Machine-learning estimates, not calculations

Crystal	Functional	Work of interfacial separation [J/m^2]
cubic Ir(111) on top of L21 Co2MnGe(111)	surrogate r2SCAN+rVV10	4.99